Mg26CaO27 (space group Fm-3m) by ML-HSE06 -> predicted bandgap energy 6.66 eV
strontium tellurate (SrTeO4) (space group Pbcn) by ML-DD-RSH-CAM with spin-orbit coupling -> predicted bandgap energy 6.41 eV
ReNiSbO7 (space group P-3) by ML-HSE06 -> predicted bandgap energy 4.09 eV
InGaCdAs2S (space group Imm2) by ML-HSE06 -> predicted bandgap energy 0.92 eV